Approximate values from a learned model for known or invented materials

[ML-r2SCAN] La2Mg4Al12RuPt7 in P1, #1: plasma frequency ωp = 3.4 eV